Machine-learning estimates, not calculations

At the ML-HSE06 level, a nearest-neighbor pair of an extra, interstitial zinc atom and scandium in place of one zinc atom in wurtzite ZnO (P63mc) shows a binding energy (positive if they attract) (Sc_Zn(+1) + Zn_i(+2) + 2 e⁻ → Sc_Zn–Zn_i(+1)) of -0.26 eV.
At the ML-estimated HSE06 level, the Al_Hf-Na_i complex in hafnon, HfSiO4 shows a binding energy with pair and constituents neutral of 7.09 eV.
At the ML-estimated HSE06 level, a nearest-neighbor pair of a Ge_C substitution and a C_Si substitution in 4H-SiC (P63mc) shows a binding energy (positive if they attract) (C_Si(0) + Ge_C(0) → C_Si–Ge_C(0)) of 1.46 eV.
According to ML-predicted HSE06, the B_Sn-Ga_O complex in litharge-type SnO has a reaction energy gain for B_Sn(-1) + Ga_O(+1) → B_Sn–Ga_O(0) of 1.71 eV.
At the ML-estimated HSE06 level, the Te-on-N substitution paired with a single B atom replacing Al at nearest-neighbour distance in wurtzite AlN shows a binding energy for E_F pinned at the conduction band's bottom of 2.04 eV.
According to estimated HSE06, a nearest-neighbor pair of interstitial copper and arsenic replacing an oxygen atom in monoclinic HfO2 has a binding energy (Fermi level at the conduction band's bottom) of 0.72 eV.
According to ML-HSE06, Mo on B's site next to Sb on B's site in hexagonal BN has a binding energy for all-neutral constituents of 0.93 eV.
According to ML-predicted HSE06, Be at an interstitial site immediately neighbouring a single I atom replacing O in β-Ga2O3 has a binding energy associated with I_O(+1) + Be_i(0) → I_O–Be_i(+1) of 0.28 eV.
According to estimated HSE06, B substituting for Ga adjacent to B on the Ga sublattice in wurtzite GaN (P63mc) has a binding energy with the Fermi level at the valence band's top of 0.47 eV.
According to estimated HSE06, an oxygen interstitial beside substitutional zirconium on the silicon sublattice in β-Si3N4 has a binding energy, neutral complex from neutral partners of 0.95 eV.
At the estimated HSE06 level, the Sc-on-Cu substitution with C occupying one O site as its nearest neighbour in cuprite Cu2O shows an equilibrium binding energy at the valence band's top of 0.73 eV.
According to surrogate HSE06, the 1NN complex of N occupying one C site with Cl occupying one C site in C (Fd-3m) has a charge-conserving binding energy for Cl_C(0) + N_C(0) → Cl_C–N_C(0) of 3.9 eV.